Estimates, from a fitted model

Columns: ML-estimated thermal conductivity [W/(m K)]; ML-estimated formation enthalpy [eV/atom]
PtBa$_{2}$F$_{8}$: 1.19 -3.0
Ag$_{2}$GeTeSe$_{2}$: 0.282 -0.20
Ba$_{0.43}$Sr$_{0.57}$SnF$_{4}$: 0.92 -3.2
Sn$_{2}$Al$_{2}$Ca: 4.89 -0.35
Tb2Zn12As7: 2.11 -0.42
Fe$_{2}$InEuAs$_{2}$P: 2.45 -0.61
Mo$_{4}$H$_{8}$P$_{2}$O$_{13}$: 3.39 -1.6
YVSn: 4.13 -0.54
V$_{4}$NdSb$_{12}$: 1.38 -0.29
P2Bi4O11: 1.69 -1.9
NiAlSb: 34.9 -0.44
Ba$_{2}$GeS$_{2}$Se$_{2}$ (I4/mmm): 0.97 -1.7
TlSn2Br5 (I4/mcm): 0.399 -0.9
SnAg$_{2}$SrSe$_{4}$: 0.494 -0.78
Li4ZrSi2 (R-3m): 2.76 -0.40
CsBe4Al5O12: 5.6 -3.2
BiV$_{2}$CO$_{8}$: 1.49 -2.0
CoPdSe$_{2}$: 16.9 -0.38
V$_{2}$Ti$_{2}$O$_{9}$: 3.91 -2.8
Cd$_{0.67}$Be$_{0.33}$Te: 1.98 -0.47
Cu3NbS3.87Se0.13: 3.67 -0.71
AgIF3: 0.475 -1.2
Zr$_{0.91}$Y$_{0.09}$O$_{1.926}$ (Fm$\bar{3}$m): 3.13 -3.8
LaBr$_{2.97}$Cl$_{0.03}$: 0.88 -2.4